ML estimates for real and hypothetical materials (not calculations):

crystal; space group; functional; result
rhombohedral GeGa2S4; R-3m, #166; ML-r2SCAN; electronic part of the relative permittivity at the r²SCAN level 7.22
triclinic Sn4As2TeSe2S5; P1, #1; ML-HSE06, on the structure from r2SCAN+rVV10; optical dielectric constant ε_∞ calculated with HSE06 11.1
trigonal BiGaSeO6; P-31c, #163; ML-r2SCAN; electronic part of the relative permittivity at the r²SCAN level 4.99
CsInTe2; P-4m2; ML-r2SCAN; electronic part of the relative permittivity at the r²SCAN level 6.31
monoclinic Sr3V4S13; C2/c, #15; ML-r2SCANh; electronic contribution to the dielectric constant 5.94
rhombohedral Ba4Hf2PN7; R-3m, #166; ML-r2SCAN; electronic part of the relative permittivity at the r²SCAN level 6.63
monoclinic RbTaO3; C2/m, #12; ML-r2SCAN; electronic part of the relative permittivity at the r²SCAN level 3.50
monoclinic Sr4SiTeSe; Cc, #9; ML-HSE06; electronic contribution to the dielectric constant 7.49
KSe3O6F; R-3; ML-r2SCAN; electronic contribution to the dielectric constant 3.11
tetragonal Rb2CoO4; I41/a, #88; ML-HSE06; electronic contribution to the dielectric constant 3.21
tetragonal Ba3CaRu2O9; I41md, #109; ML-r2SCAN and HSE06; electronic contribution to the dielectric constant 5.04
triclinic BaAl2ThO6; P-1, #2; ML-r2SCAN; electronic contribution to the dielectric constant 3.52
orthorhombic Na2UO2(BO3); Cmcm, #63; ML-r2SCAN+U and HSE06; electronic contribution to the dielectric constant 3.07
rhombohedral LaAgTeS; R-3m, #166; ML-r2SCAN and r2SCAN+rVV10; electronic contribution to the dielectric constant 7.79
orthorhombic Mg2Hg4Ge2Te3Se5; Fmm2, #42; ML-r2SCAN; electronic part of the relative permittivity at the r²SCAN level 10.4
tetragonal Ag2CaGeTe4; I-42m, #121; ML-r2SCAN and r2SCAN+rVV10; electronic contribution to the dielectric constant 8.9
Na5Sc3F14; P4/mnc; ML-HSE06; electronic contribution to the dielectric constant 2.01
Cs3DyV2O8; P-3m1; ML-HSE06; electronic contribution to the dielectric constant 3.12
orthorhombic GeNF; Cmc21, #36; ML-r2SCAN and r2SCAN+rVV10; electronic contribution to the dielectric constant 3.22
Cu3CdTi4O12; P2; ML-HSE06, on the structure from r2SCAN; electronic contribution to the dielectric constant 5.54
tetragonal Sr4Ca2Ag9F21; P4mm, #99; ML-r2SCAN; electronic part of the relative permittivity at the r²SCAN level 2.76
triclinic Tl2Se2O5; P1, #1; ML-HSE06; electronic contribution to the dielectric constant 3.87
monoclinic K5AuF4; Cm, #8; ML-r2SCAN; electronic contribution to the dielectric constant 2.55
rhombohedral AlPaO4; R-3m, #166; ML-r2SCAN; electronic part of the relative permittivity at the r²SCAN level 5.09
orthorhombic Sr2Mn9CoSi2O19; Ima2, #46; ML-HSE06; electronic contribution to the dielectric constant 4.28
rhombohedral Ca3Mg3Te2O12; R3, #146; ML-r2SCAN; electronic part of the relative permittivity at the r²SCAN level 3.30
monoclinic Na2MgCdO3; P21, #4; ML-r2SCAN; electronic part of the relative permittivity at the r²SCAN level 3.28
HfOSe; P-1; ML-r2SCAN; electronic part of the relative permittivity at the r²SCAN level 6.96
orthorhombic CuMn2S3; Ibam, #72; ML-r2SCANh; electronic contribution to the dielectric constant 6.41
monoclinic Ag3AsO4; C2/c, #15; ML-r2SCAN; electronic contribution to the dielectric constant 4.98
Y3Ag3SnS8; R-3m; ML-r2SCAN and PBEsol+U; electronic contribution to the dielectric constant 7.86
trigonal Ca3Ga3AsSi2O14; P321, #150; ML-r2SCAN; electronic contribution to the dielectric constant 3.19